ML-r²SCAN predicts that orthorhombic KGdHfO4 in #63 has a direction-averaged phonon thermal conductivity of the isotopically pure crystal at 300 K from the Boltzmann transport equation with r2SCAN of 5.0 W/mK.

ML-r²SCAN gives the O impurity in Al at T = 900 K a free energy of grain boundary segregation of -0.29 eV.